About these data: all values are estimated by a machine-learned model of the named method and are neither calculated nor measured. Some random noise has been added.

For the interfacial work of separation (both surfaces relaxed, impurity retained by the one that binds it more strongly) of Cu(111) deposited over oxygen at a dose of 2.6e14 cm^-2 on RuO$_{2}$(110) (remark: this method has passed no lab check, and failed one on pairs that react), ML-r²SCAN+rVV10 yields 1.6 J/m2.
What does ML-r2SCAN meta-GGA give for the relaxed work of adhesion of the Ir(001)-on-baddeleyite-structured ZrO$_{2}$($\bar{1}$11) interface carrying sulfur at a dose of 7.9e14 cm^-2 (remark: not checked against measurements)? 0.05 J/m2.
For Mo(110) deposited over 3.0e14 atoms/cm² of oxygen on Sr-terminated SrHfO$_{3}$(101) (remark: this method failed a lab check: a work of adhesion's change between two substrates), ML-r²SCAN+rVV10 gives the relaxed separation energy per unit area as about 1.0 J/m2.
For the work of separation (relaxed, with the impurity staying on whichever surface gives the lower energy) for NiAl(110) on HfN(001) with fluorine at an areal density of 8.7 nm^-2 where the two meet (remark: not checked against measurements), the ML-r2SCAN meta-GGA value is 0.5 J/m2.
Modelling the Co(0001)-on-TiC(110) interface carrying aluminum at 2/3 monolayer coverage (remark: not checked against measurements) with ML-r2SCAN meta-GGA, one finds that the relaxed work of separation (cost per unit area of detaching the film, with the impurity on the more favourable face) is 3.7 J/m2.
Going by ML-r²SCAN+rVV10, the work of separation (relaxed, with the impurity staying on whichever surface gives the lower energy) for MgGa$_{2}$O$_{4}$(001) covered first with an amount of magnesium equivalent to 1/4 ML and then with Co(0001) (remark: this method failed a lab check: a work of adhesion's change between two substrates) should be 1.6 J/m2.
